{"compound": "β-(Al₀.₃₇₅Ga₀.₆₂₅)₂O₃/β-(Al₀.₆₂₅Ga₀.₃₇₅)₂O₃ interface, strained to β-Ga₂O₃ (001)", "method": "an ML model of a dielectric-dependent hybrid + spin-orbit coupling", "remark": "this method failed a lab check", "conduction band offset of β-Al₁.₂₅Ga₀.₇₅O₃ with respect to β-Al₀.₇₅Ga₁.₂₅O₃ [eV]": 0.46}
{"compound": "β-(Al₀.₂₅Ga₀.₇₅)₂O₃/β-Al₀.₂₅In₀.₂₅Ga₁.₅O₃ interface, strained to β-Al₁.₂₅In₀.₂₅Ga₀.₅O₃ (001)", "method": "an ML model of a dielectric-dependent hybrid + spin-orbit coupling", "remark": "this method failed a lab check", "conduction band offset of β-Al₀.₂₅In₀.₂₅Ga₁.₅O₃ with respect to β-Al₀.₅Ga₁.₅O₃ [eV]": -0.42}
{"compound": "LaAl0.75Y0.25O3/NaTaO3 on SrTiO3(001)", "method": "an ML model of a dielectric-dependent hybrid + spin-orbit coupling", "remark": "this method failed a lab check", "conduction band offset of NaTaO₃ with respect to LaAl₀.₇₅Y₀.₂₅O₃ [eV]": -2.15}
{"compound": "KTa0.25Nb0.75O3/La0.5Y0.5Al0.5Sc0.5O3 on SrTiO3(001)", "method": "an ML model of a dielectric-dependent hybrid + spin-orbit coupling", "remark": "this method failed a lab check", "conduction band offset of La₀.₅Y₀.₅Al₀.₅Sc₀.₅O₃ with respect to KTa₀.₂₅Nb₀.₇₅O₃ [eV]": 3.54}
{"compound": "sodium antimonate/PbTi₀.₇₅Ge₀.₂₅O₃ interface, strained to BaSnO₃ (001)", "method": "an ML model of a dielectric-dependent hybrid + spin-orbit coupling", "remark": "this method failed a lab check", "conduction band offset of PbTi₀.₇₅Ge₀.₂₅O₃ with respect to NaSbO₃ [eV]": 1.31}
{"compound": "CaZr0.75Hf0.25O3/SrZr0.25Hf0.75O3 on KTaO3(001)", "method": "an ML model of a dielectric-dependent hybrid + spin-orbit coupling", "remark": "this method failed a lab check", "conduction band offset of SrZr₀.₂₅Hf₀.₇₅O₃ with respect to CaZr₀.₇₅Hf₀.₂₅O₃ [eV]": -0.04}
{"compound": "PbZr₀.₂₅Ge₀.₇₅O₃/KTa₀.₇₅Sb₀.₂₅O₃ interface, strained to KTa₀.₅Nb₀.₅O₃ (001)", "method": "an ML model of a dielectric-dependent hybrid + spin-orbit coupling", "remark": "this method failed a lab check", "conduction band offset of KTa₀.₇₅Sb₀.₂₅O₃ with respect to PbZr₀.₂₅Ge₀.₇₅O₃ [eV]": 0.07}
{"compound": "β-(Al₀.₂₅Ga₀.₇₅)₂O₃/β-Al₀.₅In₀.₅GaO₃ interface, strained to β-Al₀.₅Ga₁.₅O₃ (010)", "method": "an ML model of a dielectric-dependent hybrid + spin-orbit coupling", "remark": "this method failed a lab check", "conduction band offset of β-Al₀.₅In₀.₅GaO₃ with respect to β-Al₀.₅Ga₁.₅O₃ [eV]": -0.67}